Machine-learning estimates for real and hypothetical materials:

With ML-r²SCAN and HSE06, we obtain for ZnCu2(BO3)2 (space group #1) a maximum g33 over all directions of 123 mV m/N.
Calculations on AgCa2AlTe4 (space group I-42m) with ML-r²SCAN+rVV10 and r²SCAN yield a maximum g33 over all directions of 209 mV m/N.
Calculations on Cd2GeSe4 (space group #7) with ML-DFT (r2SCAN) yield a maximum g33 over all directions of 69 mV m/N.
With ML-r²SCAN+U and HSE06, we obtain for MgNiF4 (space group Cmc21) a maximum g33 over all directions of 51 mV m/N.
Calculations on AgZn2GaTe4 (space group #121) with ML-DFT (r2SCAN) yield a maximum g33 over all directions of 6 mV m/N.
With ML-DFT (r2SCAN), we obtain for Ga2UO6 (space group P321) a maximum g33 over all directions of 18 mV m/N.
Calculations on InCu2TaSe4 (space group #111) with ML-r²SCAN+rVV10 and r²SCAN yield a maximum g33 over all directions of 48 mV m/N.
Calculations on C6H15IN3AgO3 (space group #159) with ML-r²SCAN+rVV10 and r²SCAN yield a maximum g33 over all directions of 68 mV m/N.
With ML-DFT (r2SCAN), we obtain for Pr3GaO6 (space group #36) a maximum g33 over all directions of 17 mV m/N.
With ML-r²SCAN+rVV10 and r²SCAN, we obtain for MgGaAlSSe3 (space group P1) a maximum g33 over all directions of 57 mV m/N.
Calculations on Cs2Li4MnTe4 (space group P63mc) with ML-r²SCAN+rVV10 and HSE06 yield a maximum g33 over all directions of 65 mV m/N.
Calculations on Zn2Si4At4PtSe4 (space group #4) with ML-DFT (r2SCAN) yield a maximum g33 over all directions of 46 mV m/N.
Calculations on barium manganese fluoride (space group #36) with ML-r²SCAN+U and HSE06 yield a maximum g33 over all directions of 119 mV m/N.
Calculations on Rb2CuVTe2Se2 (space group #216) with ML-r²SCAN+rVV10 and r²SCAN yield a maximum g33 over all directions of 104 mV m/N.
Calculations on ordered Mg0.5Zn0.5Te (space group #26) with ML-r²SCAN+rVV10 and r²SCAN yield a maximum g33 over all directions of 32 mV m/N.
Calculations on NaGe2N3 (space group #36) with ML-DFT (r2SCAN) yield a maximum g33 over all directions of 33 mV m/N.